Mg2As2O5 [P21/m]; ML-r²SCANh; ε(0) 7.0
CaRhSi3 [I4mm]; ML-DFT (r2SCAN); B_0 111 GPa
Na5Pa2AlAg2S10 [Cc]; ML-r²SCAN+rVV10; modulus of rigidity 15.7 GPa
interface of Pb0.5Ba0.5TiO3 with Pb0.5Sr0.5HfO3, strained to PbHfO3 (001); an ML model of a dielectric-dependent hybrid with spin–orbit coupling (remark: this method failed a lab check); electron barrier from Ba0.5Pb0.5TiO3 into Sr0.5Pb0.5HfO3 1.75 eV